{"formula": "Rb1 Sc1 Se2", "sg": "Fmmm", "xc": "ML-r²SCAN+rVV10 and r²SCAN", "hole polaron mass [m_e]": 0.86}
{"formula": "In3 Na1 Sb2 Te2", "sg": "P-4m2", "xc": "ML-r²SCAN+rVV10 and r²SCAN", "hole polaron mass [m_e]": 0.42}
{"formula": "BaAuSF", "sg": "Cmme", "xc": "ML-r2SCAN meta-GGA", "hole polaron mass [m_e]": 0.91}
{"formula": "La4 S30 Sb5 Tl15 Y6", "sg": "Pmmm", "xc": "ML-r²SCAN+rVV10 and r²SCAN", "hole polaron mass [m_e]": 0.57}
{"formula": "Bi1 Cu1 Se2", "sg": "Pnma", "xc": "ML-r2SCAN meta-GGA", "hole polaron mass [m_e]": 1.36}
{"formula": "Al2 N3 Sc1", "sg": "Pm", "xc": "ML-r2SCAN meta-GGA", "hole polaron mass [m_e]": 3.26}
{"formula": "Lu3CuO5", "sg": "P-6m2", "xc": "ML-r2SCAN meta-GGA", "hole polaron mass [m_e]": 9.7}
{"formula": "Dy2 Se5 Sn1", "sg": "Pbam", "xc": "ML-r2SCAN meta-GGA", "hole polaron mass [m_e]": 0.74}
{"formula": "Mg2 O1 Se7 Si3", "sg": "P-1", "xc": "ML-r²SCAN+rVV10 and r²SCAN", "hole polaron mass [m_e]": 2.29}
{"formula": "Ca1 Cd2 O6 Te1", "sg": "P2_1/c", "xc": "ML-r2SCAN meta-GGA", "hole polaron mass [m_e]": 9.8}
{"formula": "Cd2 Sb2 Se6", "sg": "R-3", "xc": "ML-r²SCAN+rVV10 and r²SCAN", "hole polaron mass [m_e]": 0.97}
{"formula": "Li2Dy3Sc3Ge2S14", "sg": "P63", "xc": "ML-r2SCAN meta-GGA", "hole polaron mass [m_e]": 1.96}
{"formula": "Al2 O7 Pt2", "sg": "Fd-3m", "xc": "ML-r2SCAN meta-GGA", "hole polaron mass [m_e]": 3.8}
{"formula": "Ba1 Mg1 O2", "sg": "Pnma", "xc": "ML-r2SCAN meta-GGA", "hole polaron mass [m_e]": 8.9}
{"formula": "As4 In2 Si1 Zn1", "sg": "I-42m", "xc": "ML-r²SCAN+rVV10 and r²SCAN", "hole polaron mass [m_e]": 0.288}
{"formula": "Ag1 Al1 S1 Se1", "sg": "Cc", "xc": "ML-r2SCAN meta-GGA", "hole polaron mass [m_e]": 1.02}